| crystal | space group | system | theory | result |
|---|---|---|---|---|
| Ta2Se9 (tantalum selenide) | P-1 | - | ML-r2SCAN+rVV10 | mean lattice thermal conductivity with one isotope of each element at 300 K by the Boltzmann equation in r2SCAN 1.31 W/(m K) |
| Cs6CoS4 (cesium cobalt sulfide) | P6_3mc | at a temperature of 300 K | ML-r2SCAN | isotopically pure lattice thermal conductivity 0.60 W/(m K) |
| CrSnF6 (chromium tin fluoride) | P-1 | at a temperature of 300 K | ML-r2SCAN+U | isotopically pure lattice thermal conductivity 4.5 W/(m K) |
| Cd8Zn3RuTe12 (cadmium zinc ruthenium telluride) | P1 | temperature: 300 | ML-r2SCAN+rVV10 | mean lattice thermal conductivity with one isotope of each element at 300 K by the Boltzmann equation in r2SCAN 2.60 W/(m K) |